Machine-learning estimates, not calculations

Q: What does surrogate HSE06 give for Sn(Si) diffusing via V(Si) in charge state +2 in 3C-SiC?
A: The migration enthalpy is 7.65 eV.

Q: What does estimated HSE06 give for the nearest-neighbour pair of a single C atom replacing Hf and Ca at a site normally held by Hf in baddeleyite-type HfO2 (remark: shallow levels aren't counted)?
A: The 0/-2 ionization level above the VBM is 1.63 eV.

Task: estimate the ML-estimated r2SCAN result for Sb_int [+1] in Al2O3 in R-3c (corundum).
Answer: rate-limiting migration barrier 2.01 eV

Q: What does estimated HSE06 give for a nearest-neighbor pair of S replacing an O atom and a Mg atom occupying an Al site in rhombohedral LaAlO3?
A: The charge-conserving binding energy for Mg_Al(-1) + S_O(+2) → Mg_Al–S_O(+1) is 0.67 eV.

Q: What does ML-HSE06 give for the Mg_Al-Ta_Al complex in wurtzite AlN in P63mc?
A: The binding energy (positive if they attract) (between neutral defects) is 4.36 eV.

Task: estimate the ML-predicted HSE06 result for the first-neighbour pair formed by one B atom in place of a host Zn atom and one Li atom in an interstitial position in InGaZnO4 in P2/m (an ordered alloy).
Answer: binding energy when E_F lies at mid-gap 0.01 eV

Task: estimate the ML-predicted HSE06 result for the nearest-neighbour pair of a single C atom replacing O and a single N interstitial in hafnon, HfSiO4.
Answer: energy gain upon C_O(+1) + N_i(0) → C_O–N_i(+1) 4.54 eV

Task: estimate the ML-predicted HSE06 result for a complex of C in place of one O atom and an O_i interstitial in alpha-quartz SiO2.
Answer: binding energy (positive if they attract) (C_O(0) + O_i(0) → C_O–O_i(0)) 4.55 eV

Q: What does ML-estimated HSE06 give for a fluorine interstitial beside a N_O substitution in β-Ga2O3?
A: The energy released by the reaction N_O(+1) + F_i(0) → N_O–F_i(+1) is 1.33 eV.

Task: estimate the ML-estimated HSE06 result for interstitial beryllium beside an extra, interstitial beryllium atom in rock-salt MgO.
Answer: binding energy, neutral complex from neutral partners 0.91 eV

Q: What does surrogate HSE06 give for a complex of S at an O site and a Te_O substitution in rutile GeO2?
A: The binding energy of the complex formed via S_O(0) + Te_O(+1) → S_O–Te_O(+1) is 0.8 eV.

Task: estimate the surrogate HSE06 result for W_int [+6] in rhombohedral YOF.
Answer: migration barrier 2.7 eV

Q: What does ML-estimated HSE06 give for the Sr_Zr-V_Zr complex in monoclinic ZrO2 in P21/c?
A: The binding energy (positive if they attract) (Fermi level at mid-gap) is -0.47 eV.